Estimates for ideal, clean interfaces

| Compound | Theory | Interface separation energy [J/m2] |
|---|---|---|
| cubic Xe(111) on an orthorhombic K2SO4(001) substrate | surrogate r²SCAN+rVV10 | 0.1 |
| SnSe(100) [Pnma] on a hexagonal SrP(10-10) substrate | surrogate r²SCAN+rVV10 | 0.9 |